At the ML-DFT (r2SCAN) level, DyHfCu4 (space group No. 191) shows a phonon-limited resistivity at 300 K of 24.7 μΩ cm.